Every entry in this file is a machine-learned estimate of what the listed functional would return, not a calculated or measured result. Some random noise has been added.

For one boron atom in place of a host Ge atom at the interface of Ge(001) with an overlayer of Hf2Cu (relaxed from COD 1524980) (remark: an idealized interface), the estimated r2SCAN energy of segregation (dopant at the optimal interface site minus dopant in the semiconductor) is about -0.77 eV.
The short answer is that the estimated r2SCAN best-site segregation energy for a single platinum interstitial at the junction of Nb3Ge and Si(111) (remark: an idealized interface) is -2.04 eV.
Estimated r2SCAN energy of segregation (dopant at the optimal interface site minus dopant in the semiconductor) for the vanadium interstitial at the interface that Ge(001) forms with Bi (arsenic type) (remark: an idealized interface): -1.28 eV.
For reference, the estimated r2SCAN segregation energy (minimum dopant energy over interface sites minus its energy within the semiconductor) for sulfur at an interstitial site at the interface between Mo3Si and Ge(110) (remark: an idealized interface) is -2.1 eV.
With estimated r2SCAN, the interface segregation energy (referenced to the dopant inside the semiconductor, negative if the best interface site attracts it) for the niobium interstitial located at the SiGe(001)/ZrGe boundary (remark: an idealized interface) is about -2.7 eV.
We report the estimated r2SCAN energy of segregation (dopant at the optimal interface site minus dopant in the semiconductor) for the Sc5Pb3/Ge(001) heterointerface hosting the Si_Ge substitutional defect (remark: an idealized interface) as 0.0 eV.
The entry for CaGe on Ge(110) with tin on the Ge sublattice at the interface (remark: an idealized interface) records the estimated r2SCAN segregation energy (final minus initial energy as the dopant leaves the semiconductor interior for the best interface site) as -0.2 eV.
Result for an extra chlorine atom between lattice sites at the buried interface of TaPd3 (relaxed from COD 1523443)-covered Ge(001) (remark: an idealized interface), estimated r2SCAN level, solute segregation energy (energy with the dopant at its preferred interface site less that with it in the semiconductor): -2.31 eV.
We report the estimated r2SCAN bulk-to-interface transfer energy (dopant energy at the best interface site minus that in the semiconductor) for an interface between Fe and Ge(110) containing one zinc atom in place of a host Ge atom (remark: an idealized interface) as about -0.60 eV.
The entry for the O_i defect located at the Si(110)/Ir2Si boundary (remark: an idealized interface) records the estimated r2SCAN segregation energy (energy change on moving the dopant from inside the semiconductor to its most stable interface site) as about -1.2 eV.
[estimated r2SCAN] The segregation energy (dopant energy at the best interface site minus that inside the semiconductor) for an interface between PdGa5 and Si(110) containing oxygen at an interstitial site (remark: an idealized interface) is -0.6 eV.
With estimated r2SCAN, the interfacial segregation energy (energy at the preferred interface site, taking the semiconductor interior as zero) for an interstitial zinc atom at the junction of VGe2 (CrSi2 type) and Si(110) (remark: an idealized interface) is -2.48 eV.
With estimated r2SCAN, the interfacial segregation energy (energy at the preferred interface site, taking the semiconductor interior as zero) for interstitial niobium at the La5Si3/Ge(001) interface (remark: an idealized interface) is -2.3 eV.
Modelling fluorine at an interstitial site at the boundary between SiGe(001) and a film of Re (remark: an idealized interface) with estimated r2SCAN, one finds that the energy of segregation (dopant at the optimal interface site minus dopant in the semiconductor) is -0.9 eV.
